Neural-network predictions (not simulated directly).

Task: estimate the ML-r²SCAN result for a dilute Cu solute in zirconium [#191].
Answer: heat of solution from its element 0.6 eV

Task: estimate the ML-r²SCAN result for a dilute S solute in bcc chromium metal.
Answer: heat of solution from its element 1.3 eV

Q: What does ML-r²SCAN give for a dilute Rh solute in titanium [#194]?
A: The heat of solution from its element is -0.9 eV.

Task: estimate the ML-r²SCAN result for a dilute Ho solute in face-centered cubic magnesium metal.
Answer: heat of solution from its element 0.2 eV

Q: What does ML-r²SCAN give for a dilute Rh solute in tin [#141]?
A: The heat of solution from its element is -0.4 eV.

Q: What does ML-r²SCAN give for a dilute Te solute in niobium metal?
A: The heat of solution from its element is -0.6 eV.

Q: What does ML-r²SCAN give for a dilute Zn solute in ruthenium metal [#194]?
A: The heat of solution from its element is 0.5 eV.

Task: estimate the ML-r²SCAN result for a dilute Fe solute in W [Pm-3n].
Answer: heat of solution from its element 0.7 eV

Task: estimate the ML-r²SCAN result for a dilute Mn solute in metallic rhodium.
Answer: heat of solution from its element -0.8 eV

Q: What does ML-r²SCAN give for a dilute Hf solute in indium [#139]?
A: The heat of solution from its element is 0.1 eV.

Task: estimate the ML-r²SCAN result for a dilute Ni solute in Pt [Fm-3m].
Answer: heat of solution from its element -0.4 eV